About these data: all values are estimated by a machine-learned model of the named method and are neither calculated nor measured. Some random noise has been added.

The ML-estimated HSE06 binding energy for neutral pair from neutral constituents (> 0 is attractive) for Mnᵢ–Zn_{Ge} in zinc-blende Si₀.₅Ge₀.₅ (F-43m, ordered mixed crystal) is 2.0 eV.
ML-estimated HSE06 predicts the binding energy (neutral defects, positive means attraction) for the Zn_i–Nb_i complex in diamond-cubic germanium to be about 1.2 eV.
With exchange and correlation described by ML-estimated HSE06, the binding energy (positive if they attract) (between neutral defects) for a pair made of a Ga dopant on a Si site and interstitial Sc in zinc-blende Si0.5Ge0.5 (an ordered alloy) is 1.85 eV.
For germanium-site strontium neighboring silicon-site calcium in zincblende SiGe (F-43m, No. 216, ordered alloy structure), we find the ML-estimated HSE06 binding energy of the complex for neutral defects (positive if bound) to be 2.48 eV.
Q: What is the ML-estimated HSE06 pairing energy (positive if bound) for neutral defects for Au on Si's site next to Li on Si's site in zinc-blende SiGe (F-43m, an ordered alloy)? A: about 0.40 eV.
For the Nb-Li pair (Nb$_\text{Si}$–Li$_\text{i}$) in zinc blende SiGe (F$\bar{4}$3m, ordered alloy phase), the binding energy (positive if they attract) (between neutral defects) expected from ML-estimated HSE06 is 0.7 eV.
Checked the ML-estimated HSE06 sequential binding energy (energy with which the preformed neutral cluster holds one further neutral interstitial) for one Ti atom in an interstitial position added to the Si2V complex in diamond-cubic Ge (Fd-3m) and got about 3.84 eV.
The predicted binding energy for neutral pair from neutral constituents (positive means attraction) for a complex of Pt at an interstitial site and Be at a substitutional site in germanium, using ML-estimated HSE06, is about 1.34 eV.
Entry for the complex formed when a single Ti interstitial joins the dopant-decorated vacancy GaV in diamond-cubic germanium: ML-estimated HSE06 neutral-interstitial binding energy = about 2.9 eV.
System: a vacant site bordered by three Zn in substitutional positions in Si (elemental silicon) after capturing an interstitial Pt atom; functional: ML-estimated HSE06; interstitial binding energy (relative to the existing neutral cluster and a distant neutral interstitial, positive if bound): 2.66 eV.
This section concerns Ge containing one Cu atom in an interstitial position attached to a complex of one vacancy and three B on adjoining lattice sites, whose interstitial detachment energy (cost of moving the added interstitial far from the cluster, all species neutral) in ML-estimated HSE06 is 2.8 eV.
The ML-estimated HSE06 result for the binding energy (positive if they attract) (between neutral defects) of H on Si's site next to W on Ge's site in zinc-blende SiGe (F-43m, an ordered alloy) is 2.13 eV.
With exchange and correlation described by ML-estimated HSE06, the binding energy of the complex (isolated defects minus complex) for neutral pair from neutral constituents for the complex formed by an Y dopant on a Ge site and an In dopant on a Si site (Y_Ge–In_Si) in zinc-blende SiGe (F-43m, chemically ordered alloy) is 0.71 eV.
As for an interstitial zinc atom complexed with an interstitial sulfur atom in zinc-blende SiGe (F-43m, chemically ordered alloy), the association energy for neutral defects (> 0 is attractive) with ML-estimated HSE06 comes out at 1.06 eV.
